Surrogate-model predictions for materials that may not exist

With ML-r2SCAN, we obtain for orthorhombic ZrCuCsSe3 [Cmcm] an electronic dielectric permittivity εel (r2SCAN meta-GGA) of 8.7. With ML-HSE06, on the structure from r²SCAN+rVV10, we obtain for rhombohedral SrSe2 [R-3m] a high-frequency dielectric constant (HSE06) of 5.35. Calculations on rhombohedral La2SF4 [R-3m] with ML-r2SCAN yield an electronic dielectric constant of 3.84. With ML-HSE06, we obtain for MnFe3C2O9 [R-3] an electronic dielectric constant of 4.18. Calculations on LaCuS2 [P21/c] with ML-HSE06 yield an electronic dielectric constant of 7.34. With ML-r2SCAN, we obtain for orthorhombic La7O15 [P21212] an electronic dielectric permittivity εel (r2SCAN meta-GGA) of 5.02. Calculations on defect pyrochlore TaKO3 with ML-HSE06, on the structure from r²SCAN+U yield an electronic dielectric constant of 4.03. Calculations on Hf4CoBi4Rh3 [F-43m] with ML-r2SCAN yield an electronic dielectric permittivity εel (r2SCAN meta-GGA) of 20.5. With ML-HSE06, we obtain for CaSc2O4 [Pnma] an electronic dielectric constant of 3.93. Calculations on TbCrO4 [I4122] with ML-HSE06 yield an electronic dielectric constant of 4.06. Calculations on monoclinic MnGdF7 [C2/c] with ML-HSE06 yield an electronic dielectric constant of 2.48. Calculations on monoclinic TiCoF6 [C2/m] with ML-r²SCAN+U and HSE06 yield an electronic dielectric constant of 2.41. With ML-r2SCAN, we obtain for Zn4V2O9 [P21] an electronic dielectric constant of 4.28. With ML-HSE06, we obtain for orthorhombic V3CoO9 [C2221] an electronic dielectric constant of 4.30. Calculations on rhombohedral Cr4K4As2Se6O7 [R-3m] with ML-HSE06 yield an electronic dielectric constant of 4.91. Calculations on Sr4CaZnTe2S10 [Cc] with ML-HSEsol yield an electronic dielectric constant of 5.93.